# Machine-learning estimates for possibly hypothetical materials (not calculations)

## PtAu6Rh (Amm2)
ML-r²SCAN results
imaginary dielectric function ε2 (interband only) at 1 eV: 46.4

## Ti₃MoRh (I4mm)
ML-r²SCAN results
imaginary dielectric function ε2 (interband only) at 1 eV: 44.0

## Hf6Zn4Ni3Ir15Pd2 (P2)
ML-r²SCAN results
imaginary dielectric function ε2 (interband only) at 1 eV: 40.1

## HfSnPbC₂ (Cm)
ML-r²SCAN results
imaginary dielectric function ε2 (interband only) at 1 eV: 19.1